Surrogate-model predictions

ML-estimated r2SCAN+rVV10 gives Fm-3m Ag(100) on I4/mmm SrGa4(103) a work of separation of 1.62 J/m².
ML-estimated r2SCAN+rVV10 predicts that a FeNi3(100)/Mo3Ge(100) junction has a work of separation of 4.94 J/m².
ML-estimated r2SCAN+rVV10 predicts that a NaBr(110)/AlInAs2(112) [zincblende (110)] junction has a work of separation of 0.66 J/m².
ML-estimated r2SCAN+rVV10 gives a Hf(0001)/Ge(110) junction (remark: this method failed a lab check: work of separation) a work of separation of 3.32 J/m².
ML-estimated r2SCAN+rVV10 predicts that Pnma Ni3B(001) on Fm-3m Cu(100) has a work of separation of 4.03 J/m².
ML-estimated r2SCAN+rVV10 predicts that P63/mmc AuSn(10-10) on Fm-3m BaF2(111) (remark: this method failed a lab check: work of separation) has a work of separation of 0.3 J/m².
ML-estimated r2SCAN+rVV10 predicts that a PdCu3(100)/HfH2(112) junction has a work of separation of 2.89 J/m².
ML-estimated r2SCAN+rVV10 predicts that a V3Sn(100)/ScS(100) junction has a work of separation of 1.68 J/m².
ML-estimated r2SCAN+rVV10 predicts that a Ni(111)/LaSb(100) junction has a work of separation of 2.36 J/m².
ML-estimated r2SCAN+rVV10 predicts that Pm-3m SrTiO3(100) on R-3m NaYS2(10-14) has a work of separation of 1.77 J/m².
ML-estimated r2SCAN+rVV10 predicts that a hexagonal La(0001)/Os(0001) junction has a work of separation of 3.74 J/m².
ML-estimated r2SCAN+rVV10 gives a Ni3Sn4(20-1)/AlInP2(100) [zincblende (110)] junction (remark: this method failed a lab check: work of separation) a work of separation of 1.42 J/m².